Machine-learning estimates, not calculations

When K(110)/litharge-structured PbO(001) is calculated with surrogate r2SCAN+rVV10 (remark: this method failed a lab check: a work of adhesion's change between two substrates), the interfacial cleavage energy is 0.32 J/m^2.
When Re(0001)/B-ended CuAl2-structured Ta2B(001) is calculated with surrogate r2SCAN+rVV10 (remark: this method has passed no lab check, and failed one on pairs that react), the interfacial cleavage energy is 5.56 J/m^2.
When a trigonal IrGe4(0001)/hexagonal Mg(10-10) stack is calculated with surrogate r2SCAN+rVV10, the work of separation (WoS) is 2.17 J/m^2.
When an orthorhombic CaAg(001)/hexagonal LaCu2(10-10) stack is calculated with surrogate r2SCAN+rVV10, the work of separation (WoS) is 2.14 J/m^2.
We ran surrogate r2SCAN+rVV10 on a cubic LiTl(100)/cubic AlP(110) stack (remark: this method failed a lab check: work of separation) and found that its work of separation (WoS) is 0.97 J/m^2.
When a cubic Al(100)/orthorhombic BaPd(111) stack is calculated with surrogate r2SCAN+rVV10, the work of separation (WoS) is 1.98 J/m^2.
When an orthorhombic Co2Si(100)/tetragonal Sn(101) stack is calculated with surrogate r2SCAN+rVV10, the work of separation (WoS) is 3.21 J/m^2.
We ran surrogate r2SCAN+rVV10 on an orthorhombic PtSi(100)/hexagonal Cd(0001) stack and found that its work of separation (WoS) is 1.79 J/m^2.